Surrogate-model predictions

{"formula": "β-Ga2O3", "sg": "C2/m", "case": "Li on Ga's site next to Ta on Ga's site", "xc": "estimated HSE", "remark": "shallow levels aren't counted", "donor ionization energy (+/0) [eV]": 3.27}